Approximate values from a learned model for known or invented materials (not calculations)

compound	theory	remark	formation energy per atom (E_form) [eV/atom]
Ta9P metallic glass	ML-r2SCAN+rVV10	a learned potential made the glass	-0.03
amorphous La62C38 oxide	ML-r2SCAN+rVV10	a learned potential made the glass	-3.29
amorphous titanium niobium oxide (Ti0.55Nb0.45O2.225)	ML-r2SCAN+rVV10	a learned potential made the glass	-3.08
a-B-Co-Fe (34 at.% Co and 18 at.% Fe, balance B)	ML-r2SCAN	a learned potential made the glass	-0.03
a-B-Ta-O (cation ratio B:Ta = 89:11)	ML-r2SCAN+rVV10	a learned potential made the glass	-2.61
a-Sb-S-In-Zn (25 at.% S, 19 at.% In and 5 at.% Zn, balance Sb)	ML-r2SCAN+rVV10	a learned potential made the glass	-0.17
a-Ge-Te-S-Se (30 at.% Te, 14 at.% S and 9 at.% Se, balance Ge)	ML-r2SCAN+rVV10	a learned potential made the glass	-0.03
amorphous Fe57Si31B12	ML-r2SCAN	a learned potential made the glass	-0.05
amorphous gallium zirconium zinc oxide (Ga0.68Zr0.19Zn0.13O1.53)	ML-r2SCAN+rVV10	a learned potential made the glass	-2.31
amorphous silicon lutetium oxide (Si0.57Lu0.43O1.785)	ML-r2SCAN+rVV10	a learned potential made the glass	-3.30
amorphous indium tungsten tin zinc oxide (In0.45W0.25Sn0.19Zn0.11O1.915)	ML-r2SCAN+rVV10	a learned potential made the glass	-1.92
a-Al46.2O22.6N31.2	ML-r2SCAN+rVV10	a learned potential made the glass	-2.08